| compound | symmetry | method | mean linear thermal expansion at 300 K [ppm/K] |
|---|---|---|---|
| CuGeAsSe | Pmn21 | ML-r2SCAN+rVV10 | 9 |